Estimated by a model fitted to DFT

Within ML-predicted r2SCAN+rVV10, hexagonal SrAg5(11-21) grown on hexagonal Ti2GaC(0001) is found to have an interfacial work of separation of 2.8 J/m².
anti-ThCr2Si2-type La2BiO2(101) grown on cubic SrF2(111) was studied in ML-predicted r2SCAN+rVV10 (remark: this method failed a lab check: work of separation), where its interfacial work of separation equals 0.7 J/m².
hexagonal Co(10-10) grown on rhombohedral MgAl2Se4(0001) was studied in ML-predicted r2SCAN+rVV10 (remark: this method failed a lab check: work of separation), where its interfacial work of separation equals 0.5 J/m².
Within ML-predicted r2SCAN+rVV10, fcc Ag(110) grown on β′-NbRu(101) is found to have an interfacial work of separation of 2.6 J/m².
Pmn21 WTe2(001) on I4/mcm Ni2B(110) was studied in ML-predicted r2SCAN+rVV10, where its interfacial work of separation equals 1.6 J/m².
Within ML-predicted r2SCAN+rVV10, orthorhombic V2B3(010) grown on orthorhombic Nb2C(100) is found to have an interfacial work of separation of 4.8 J/m².
Within ML-predicted r2SCAN+rVV10, fcc Pd(110) grown on cubic NaCl(100) (remark: this method failed a lab check: work of separation) is found to have an interfacial work of separation of 0.8 J/m².
cubic ScPd3(110) grown on tetragonal Mo5Si3(110) was studied in ML-predicted r2SCAN+rVV10, where its interfacial work of separation equals 3.9 J/m².
Within ML-predicted r2SCAN+rVV10, hexagonal Pd2Si(10-10) grown on fcc Au(110) is found to have an interfacial work of separation of 2.6 J/m².
Within ML-predicted r2SCAN+rVV10, hexagonal La(0001) grown on X1-La2SiO5(10-1) (remark: this method failed a lab check: work of separation) is found to have an interfacial work of separation of 1.1 J/m².
Within ML-predicted r2SCAN+rVV10, fcc Cu(100) grown on bcc Mo(100) is found to have an interfacial work of separation of 3.7 J/m².
Within ML-predicted r2SCAN+rVV10, bcc Li(100) grown on tetragonal Ta3B2(111) is found to have an interfacial work of separation of 2.4 J/m².
C2 Ni5Ge3(110) on P63/mmc Mg(10-11) was studied in ML-predicted r2SCAN+rVV10, where its interfacial work of separation equals 2.4 J/m².
cubic BaMoO3(100) grown on fcc Pt(110) was studied in ML-predicted r2SCAN+rVV10, where its interfacial work of separation equals 2.6 J/m².
TiAl(101)/MnP-type PdSi(111) was studied in ML-predicted r2SCAN+rVV10 (remark: this method has passed no lab check, and failed one on pairs that react), where its interfacial work of separation equals 3 J/m².
Cmce Ga(100) on R-3m Al4C3(0001) was studied in ML-predicted r2SCAN+rVV10 (remark: this method failed a lab check: work of separation), where its interfacial work of separation equals 0.8 J/m².